Estimated by a model fitted to DFT

At the ML-estimated hybrid DFT (HSE06) level, N on O's site next to Ni on Mg's site in MgO (Fm-3m) (remark: shallow levels aren't counted) shows a transition level above valence band (+2/+1) of 0.66 eV. At the ML-predicted hybrid DFT (HSE06) level, a complex of a Sn dopant on a Si site and a Cu dopant on a Si site in quartz (silicon dioxide) (P3221, No. 154) (remark: shallow levels aren't counted) shows a transition level above valence band (-1/-2) of 3.61 eV. At the ML-estimated hybrid DFT (HSE06) level, a complex of a N interstitial defect and a C dopant on an As site in cubic boron arsenide (F-43m, No. 216) (remark: shallow levels aren't counted) shows a transition level above valence band (0/-1) of 1 eV. According to surrogate hybrid DFT (HSE06), a complex of a vanadium interstitial defect and a Re dopant on a Hf site in polar orthorhombic hafnium dioxide (Pca21, No. 29) (remark: shallow levels aren't counted) has a transition level above valence band (+2/+1) of 3.56 eV. According to estimated hybrid DFT (HSE06), Zn on C's site next to interstitial N in 3C-SiC (F-43m) (remark: shallow levels aren't counted) has a transition level above valence band (+1/0) of 0.88 eV. According to ML-predicted hybrid DFT (HSE06), a complex of a Zn antisite on the Ga site and a Sb dopant on an In site in IGZO (P2/m, No. 10) (ordered mixed crystal) (remark: shallow levels aren't counted) has a transition level above valence band (+2/+1) of 0.04 eV. At the estimated hybrid DFT (HSE06) level, Pt on Si's site next to interstitial vanadium (V, which isn't a vacancy) in zinc-blende SiGe (F-43m) (an ordered alloy) (remark: shallow levels aren't counted) shows a transition level above valence band (0/-1) of 0.85 eV. At the ML-estimated hybrid DFT (HSE06) level, a complex of a H interstitial defect and a Na dopant on a Si site in β-silicon nitride (remark: shallow levels aren't counted) shows a transition level above valence band (-2/-4) of 5.44 eV. According to surrogate hybrid DFT (HSE06), a complex of the O vacancy and a Br dopant on an O site in ordered Hf0.5Zr0.5O2 (Pc, No. 7) (ordered mixed crystal) (remark: shallow levels aren't counted) has a transition level above valence band (-2/-3) of 5.16 eV. At the estimated hybrid DFT (HSE06) level, a complex of an Y dopant on a Mo site and a W dopant on a Mo site in 2H-molybdenum(IV) sulfide (P63/mmc, No. 194) (remark: shallow levels aren't counted) shows a transition level above valence band (-1/-2) of 0.66 eV. At the ML-predicted hybrid DFT (HSE06) level, a complex of a Zn dopant on an Al site and a Si dopant on a N site in wurtzite aluminum nitride (remark: shallow levels aren't counted) shows a transition level above valence band (+4/+3) of 0.91 eV. At the estimated hybrid DFT (HSE06) level, a complex of a Li dopant on a Ga site and a Be dopant on an In site in CuAu-I ordered In0.5Ga0.5As (ordered mixed crystal) (remark: shallow levels aren't counted) shows a transition level above valence band (0/-1) of 0.12 eV. According to estimated hybrid DFT (HSE06), a complex of the Zr vacancy and a Ca dopant on a Zr site in m-zirconium oxide (remark: shallow levels aren't counted) has a transition level above valence band (-2/-4) of 2.21 eV. According to ML-hybrid DFT (HSE06), La on In's site next to interstitial C in bixbyite In2O3 (Ia-3) (remark: shallow levels aren't counted) has a transition level above valence band (+2/+1) of 2.35 eV. At the estimated hybrid DFT (HSE06) level, Br on C's site next to O on C's site in C (Fd-3m) (remark: shallow levels aren't counted) shows a transition level above valence band (+1/0) of 3.41 eV. According to ML-predicted hybrid DFT (HSE06), a complex of a vanadium interstitial defect and the N vacancy in hexagonal boron nitride (remark: shallow levels aren't counted) has a transition level above valence band (0/-1) of 4.78 eV. According to ML-hybrid DFT (HSE06), a complex of a Sb dopant on a Ga site and a F dopant on an O site in beta-gallia (C2/m, No. 12) (remark: shallow levels aren't counted) has a transition level above valence band (+3/+1) of 2.64 eV. At the estimated hybrid DFT (HSE06) level, a complex of an Y dopant on a Zn site and a Sn dopant on a Zn site in zincite (zinc(II) oxide) (remark: shallow levels aren't counted) shows a transition level above valence band (+2/+1) of 2.08 eV. At the ML-hybrid DFT (HSE06) level, a complex of a K interstitial defect and a Mo dopant on a Sc site in cubic scandium(III) oxide (remark: shallow levels aren't counted) shows a transition level above valence band (+1/0) of 4.66 eV. At the ML-hybrid DFT (HSE06) level, a complex of the O vacancy and a Fe dopant on an Al site in alpha-aluminium oxide (remark: shallow levels aren't counted) shows a transition level above valence band (-1/-2) of 7.07 eV. According to ML-predicted hybrid DFT (HSE06), a complex of a Te dopant on an As site and a Re dopant on an Al site in zinc-blende aluminum arsenide (F-43m, No. 216) (remark: shallow levels aren't counted) has a transition level above valence band (+1/0) of 1.5 eV. According to ML-predicted hybrid DFT (HSE06), a complex of a Co interstitial defect and a Se dopant on an As site in zinc-blende gallium(III) arsenide (remark: shallow levels aren't counted) has a transition level above valence band (+2/0) of 1.21 eV. At the ML-predicted hybrid DFT (HSE06) level, Mg on Si's site next to Na on Si's site in ZrSiO4 (I41/amd) (remark: shallow levels aren't counted) shows a transition level above valence band (0/-1) of 1.73 eV. At the estimated hybrid DFT (HSE06) level, a complex of a Ni interstitial defect and the O vacancy in zircon-type hafnium orthosilicate (remark: shallow levels aren't counted) shows a transition level above valence band (+1/0) of 3.98 eV.